Machine-learning estimates, not calculations

{"formula": "rutile TiO2", "sg": "P42/mnm", "case": "B on Ti's site next to Ca on Ti's site", "xc": "surrogate DFT-HSE06", "remark": "shallow levels aren't counted", "(3-/1-) charge transition level above the VBM [eV]": 0.93}
{"formula": "orthorhombic disilicon dinitride oxide", "sg": "Cmc21", "case": "diffusion of interstitial Mn, charge state +2", "xc": "estimated DFT-r2SCAN", "migration barrier [eV]": 0.42}